Machine-learning estimates, not calculations

compound & space group & system & functional & remark & result \\
\hline
monoclinic ZrO2 & P21/c & C on Zr's site next to interstitial Cl & ML-estimated HSE06 & shallow levels aren't counted & energy of the +4/+3 transition above the valence band top 0.39 eV \\
monoclinic HfO2 & - & one W atom in place of a host Hf atom as a nearest neighbour of the Ni-on-Hf substitution & ML-predicted HSE06 & shallow levels aren't counted & transition level for -2/-3 relative to the VBM 5.11 eV \\
InP & F-43m & migration of interstitial Zr, zinc-blende, charge +2 & ML-r2SCAN & - & migration barrier 1.5 eV \\
BN & F-43m & O in place of one N atom beside a F_N substitution & ML-HSE06 & shallow levels aren't counted & transition level above valence band (+2/+1) 2.73 eV \\
diamond cubic Si & Fd-3m & H_i-Na_i complex & ML-predicted HSE06 & - & Fermi-level-dependent binding energy at the conduction band's bottom 1 eV \\
3C-SiC & - & B on C's site next to Ge on Si's site & estimated HSE06 & - & binding energy associated with B_C(0) + Ge_Si(0) → B_C–Ge_Si(0) 0.2 eV \\
low quartz (SiO2) & - & complex of substitutional calcium on the silicon sublattice and the silicon vacancy & ML-HSE06 & - & association energy for Ca_Si(-2) + v_Si(-2) → Ca_Si–v_Si(-4) -0.28 eV \\
fluorite CaF2 & - & phosphorus atom occupying a fluorine site next to a vacancy on the calcium site & ML-predicted HSE06 & - & binding energy (positive if they attract) (P_F(+4) + v_Ca(-2) → P_F–v_Ca(+2)) 4.94 eV \\
α-Al2O3 & - & complex of a zinc atom occupying an aluminum site and an extra, interstitial nickel atom & ML-estimated HSE06 & shallow levels aren't counted & ε(+1/0) referenced to the valence band edge 3.32 eV \\
GaN & - & pair made of an interstitial lithium atom and an interstitial vanadium atom & surrogate DFT-HSE06 & - & Eb for neutral pair from neutral constituents (> 0 is attractive) 0.51 eV \\
cubic GaAs & - & one Ba atom in place of a host Ga atom with interstitial Co as its nearest neighbour & ML-estimated HSE06 & - & binding energy of the neutral pair 1.56 eV \\
wurtzite AlN & P63mc & Se occupying one N site paired with substitutional Y on the Al site at nearest-neighbour distance & ML-predicted HSE06 & - & binding energy of the 0 complex 0.27 eV \\
SnO & P4/nmm & Ge migration by the interstitial mechanism, tetragonal, charge +2 & surrogate r2SCAN & - & kinetic barrier to long-range diffusion 0.88 eV \\
zinc-blende GaP & - & C replacing a P atom paired with a V_Ga vacancy & estimated HSE06 & - & energy released by the reaction C_P(-1) + v_Ga(-3) → C_P–v_Ga(-4) -1.59 eV \\
MgO & - & Pt on interstitial sites in charge state +1, rock-salt & ML-predicted r2SCAN & - & rate-limiting migration barrier 0.66 eV \\
2H-MoS2 & - & Be on Mo's site next to interstitial Ni & ML-HSE06 & shallow levels aren't counted & -1/-2 charge-state transition energy above the VBM 0.77 eV \\